Machine-learning estimates, not calculations

ML-estimated r2SCAN+rVV10 gives hexagonal Pt$_2$B (0001) on a cubic LaB$_6$ (111) substrate a work of separation of 2.9 J/m². ML-estimated r2SCAN+rVV10 gives orthorhombic SrRuO$_3$ (010) on a tetragonal TiGa$_3$ (001) substrate a work of separation of 3.87 J/m². ML-estimated r2SCAN+rVV10 gives AuCu3-type TmIn$_3$ (100) on a bcc Ta (110) substrate a work of separation of 3.2 J/m². ML-estimated r2SCAN+rVV10 gives tetragonal Co$_2$B (101) on a hexagonal WN (0001) substrate a work of separation of 5.93 J/m². ML-estimated r2SCAN+rVV10 gives tetragonal WSi$_2$ (001) on a hexagonal Ti$_2$InN (0001) substrate a work of separation of 4.78 J/m². ML-estimated r2SCAN+rVV10 gives α-Pa (101) on a hexagonal Hf (0001) substrate a work of separation of 3.59 J/m². ML-estimated r2SCAN+rVV10 gives I4/mmm SnF4(001) on Fd-3m Ge(110) a work of separation of 0.76 J/m². ML-estimated r2SCAN+rVV10 predicts that CsCl-type SmRh (110) on an orthorhombic SrCO$_3$ (101) substrate (remark: this method failed a lab check: work of separation) has a work of separation of 1.09 J/m². ML-estimated r2SCAN+rVV10 gives trigonal Ta$_2$C (0001) on a cubic NbO (100) substrate a work of separation of 4.47 J/m². ML-estimated r2SCAN+rVV10 gives P-3m1 Ti2O(10-10) on Fm-3m KCl(100) (remark: this method failed a lab check: work of separation) a work of separation of 0.52 J/m². ML-estimated r2SCAN+rVV10 predicts that hexagonal TlInS$_2$ (0001) on a rhombohedral Th$_3$N$_4$ (0001) substrate has a work of separation of 0.37 J/m². ML-estimated r2SCAN+rVV10 gives cubic LaMg$_2$ (100) on a cubic CsAu (100) substrate (remark: this method failed a lab check: work of separation) a work of separation of 1.39 J/m². ML-estimated r2SCAN+rVV10 gives Pb(001) on C(001) (diamond structure) (remark: this method failed its lab check) a work of separation of 1.25 J/m². ML-estimated r2SCAN+rVV10 predicts that rhombohedral Bi (0001) on a rhombohedral RbHoS$_2$ (11-20) substrate (remark: this method failed a lab check: work of separation) has a work of separation of 0.37 J/m². ML-estimated r2SCAN+rVV10 gives monoclinic Pt$_6$Si$_5$ (001) on a rock-salt LaBi (100) substrate a work of separation of 1.84 J/m². ML-estimated r2SCAN+rVV10 predicts that X2 oxyorthosilicate-type Y$_2$SiO$_5$ (001) with a Ba (110) overlayer (remark: this method failed a lab check: a work of adhesion's change between two substrates) has a work of separation of 1.03 J/m².